Estimates, from a fitted model

Columns: ML-estimated highest phonon frequency [meV]; ML-estimated θ_D [K]
strontium magnesium manganese phosphide (SrMg0.42Mn0.58P) = 42 317
lithium yttrium niobium chloride (Li1.2Y0.24Nb0.76Cl6) = 50 207
Cd2I2O7 (Fd-3m) = 92 251
potassium lithium chromium oxide (K3LiCr2O8) (P-3m1) = 120 310
Cs2RbMn(CN)6 = 260 185
CuTe2HfO7 = 110 307
CaW0.57Mo0.43O4 = 110 357
Gd7Hf6As3O30 = 100 414
Ba3Sc2O5Se = 82 318
Cu2MnSnTe4 = 26 193
K-Au-Zn compound KAuZn2 = 23 179
CClAs = 180 147
Hf0.79Zr0.21SiO4 = 130 627
Si0.94Al0.06O1.984H0.019 = 150 625
NaGaSe2 = 32 207
Sn-W compound Sn2W = 26 297